Estimated by a model fitted to DFT

With surrogate HSE06, we obtain for a complex of Ge at a C site and Se on the C site in 4H-SiC a binding energy associated with Ge_C(0) + Se_C(0) → Ge_C–Se_C(0) of -0.1 eV.

Calculations on Ti on Zn's site next to interstitial Cl in wurtzite ZnO with surrogate HSE06 yield a binding energy of the pair in charge state +1 of 0.07 eV.